Machine-learning estimates, not calculations

## MgO [Fm-3m], Cr migration by the interstitial mechanism, rock-salt, charge +2
ML-predicted hybrid DFT (HSE06) results
migration barrier: 0.68 eV

## monoclinic gallium oxide, Al_Ga-Fe_Ga associate
ML-predicted hybrid DFT (HSE06) results
binding energy E_b (neutral defects, positive means attraction): 0 eV

## zinc-blende ZnSe [F-43m], Al on Zn's site next to Ca on Zn's site
ML-predicted hybrid DFT (HSE06) results
binding energy E_b (E_F at midgap, positive means attraction): 0.09 eV

## carbon [Fd-3m], Zn_C-O_i associate
ML-hybrid DFT (HSE06) results
remark: shallow levels aren't counted
acceptor ionization energy (0/−): 2.74 eV

## wurtzite zinc oxide [P63mc], S_O-Se_O associate
ML-estimated hybrid DFT (HSE06) results
remark: shallow levels aren't counted
(2+/+) CTL above the VBM: 0.48 eV

## zinc-blende ZnTe, Mo_Zn-Ni_Zn associate
ML-predicted hybrid DFT (HSE06) results
binding energy E_b (E_F at the CBM, positive means attraction): -0.26 eV

## orthorhombic disilicon dinitride oxide, Mn_i migration, singly positive
ML-predicted DFT (r2SCAN) results
migration barrier: 0.33 eV

## beta-silicon nitride, Br_N-O_i associate
surrogate hybrid DFT (HSE06) results
binding energy E_b ((Br_N-O_i) (q = 0) formed from Br_N (q = +2) + O_i (q = -2), positive means attraction): 3.6 eV

## α-gallium nitride, Lu_Ga-Na_Ga associate
ML-estimated hybrid DFT (HSE06) results
remark: shallow levels aren't counted
(−/2−) CTL above the VBM: 1.14 eV

## rhombohedral lanthanum aluminate, Pd_i migration, doubly positive
ML-DFT (r2SCAN) results
migration barrier: 2.33 eV

## 3C-silicon carbide, Mn_i migration, triply positive
estimated DFT (r2SCAN) results
migration barrier: 3.23 eV

## wurtzite aluminum nitride [P63mc], C_N-Fe_Al associate
estimated hybrid DFT (HSE06) results
binding energy E_b ((C_N-Fe_Al) (q = 0) formed from C_N (q = 0) + Fe_Al (q = 0), positive means attraction): 0.88 eV

## molybdenite (molybdenum disulfide) [P63/mmc], W_Mo-Cu_i associate
surrogate hybrid DFT (HSE06) results
remark: shallow levels aren't counted
(0/−) CTL below the CBM: 0.02 eV

## zinc-blende gallium arsenide, Hf_Ga-N_As associate
ML-hybrid DFT (HSE06) results
binding energy E_b ((Hf_Ga-N_As) (q = -1) formed from Hf_Ga (q = +1) + N_As (q = 0) + 2 e⁻, positive means attraction): 0.56 eV

## ceria (CeO2) [Fm-3m], Cl_i-Na_i associate
ML-hybrid DFT (HSE06) results
remark: shallow levels aren't counted
(+/0) CTL above the VBM: 2.62 eV

## HfSiO4 [I41/amd], Si on Hf's site next to Sr on Si's site
estimated hybrid DFT (HSE06) results
binding energy E_b ((Si_Hf-Sr_Si) (q = +3) formed from Si_Hf (q = +1) + Sr_Si (q = +2), positive means attraction): 1.56 eV

## hafnium oxide [Pca21], Lu_Hf-F_i associate
estimated hybrid DFT (HSE06) results
remark: shallow levels aren't counted
(+/0) CTL above the VBM: 0.7 eV

## bulk 2H-tungsten disulfide, Re_i migration, net charge 0
ML-estimated DFT (r2SCAN) results
migration barrier: 1.26 eV

## alpha-calcium fluoride, I_F-Y_Ca associate
ML-predicted hybrid DFT (HSE06) results
remark: shallow levels aren't counted
(2+/+) CTL above the VBM: 1.98 eV

## HZO [Pc], B_Zr-W_Hf associate, ordered alloy phase
estimated hybrid DFT (HSE06) results
binding energy E_b (Fermi level at the host's own trapped hole's level, positive means attraction): 0.23 eV

## monoclinic zirconia, Mg_Zr-N_i associate
surrogate hybrid DFT (HSE06) results
remark: shallow levels aren't counted
(3+/+) CTL below the CBM: 4.22 eV

## cubic Y2O3 [Ia-3], Fe on Y's site next to Ga on Y's site
ML-estimated hybrid DFT (HSE06) results
binding energy E_b ((Fe_Y-Ga_Y) (q = 0) formed from Fe_Y (q = 0) + Ga_Y (q = 0), positive means attraction): 0.26 eV

## zinc-blende indium phosphide, Ge_In-Co_i associate
estimated hybrid DFT (HSE06) results
binding energy E_b ((Ge_In-Co_i) (q = +1) formed from Ge_In (q = +1) + Co_i (q = +1) + e⁻, positive means attraction): -0.3 eV

## boron nitride [F-43m], B_N-Ta_B associate
surrogate hybrid DFT (HSE06) results
remark: shallow levels aren't counted
(2+/+) CTL above the VBM: 0.89 eV

## InGaAs2 [P-4m2], Ru migration by the interstitial mechanism, ordered zinc-blende, charge +2
estimated DFT (r2SCAN) results
migration barrier: 0.86 eV

## 3C-gallium phosphide, C_Ga-K_i associate
ML-estimated hybrid DFT (HSE06) results
binding energy E_b ((C_Ga-K_i) (q = 0) formed from C_Ga (q = -1) + K_i (q = +1), positive means attraction): 1.01 eV

## α-quartz SiO2 [P3221], Be on Si's site next to C on O's site
estimated hybrid DFT (HSE06) results
remark: shallow levels aren't counted
(+/0) CTL above the VBM: 3.1 eV

## bixbyite indium oxide, diffusion of O-site Se via O vacancies, net charge 0
ML-DFT (r2SCAN) results
migration barrier: 2.87 eV

## diamond cubic Si [Fd-3m], S on Si's site next to interstitial F
ML-hybrid DFT (HSE06) results
binding energy E_b (E_F at the CBM, positive means attraction): 1.18 eV

## rutile GeO2 [P42/mnm], Hf on Ge's site next to Na on Ge's site
estimated hybrid DFT (HSE06) results
binding energy E_b ((Hf_Ge-Na_Ge) (q = -2) formed from Hf_Ge (q = 0) + Na_Ge (q = -2), positive means attraction): 0.31 eV

## anatase titanium dioxide, Ga_i migration, singly positive
ML-estimated DFT (r2SCAN) results
migration barrier: 0.97 eV

## rhombohedral lithium tantalate, Co_i migration, doubly positive
estimated DFT (r2SCAN) results
migration barrier: 1.94 eV